Estimated by a model fitted to DFT

When a pair made of P substituting for Hf and Ba substituting for Hf in baddeleyite-type HfO2 is calculated with estimated HSE, the binding energy (positive = bound) for neutral pair from neutral constituents is 4.18 eV.
When a pair made of W substituting for Si and a C-on-Si antisite in 4H-SiC is calculated with ML-estimated HSE (remark: shallow levels aren't counted), the E(+2/+1) - E_VBM is 1.02 eV.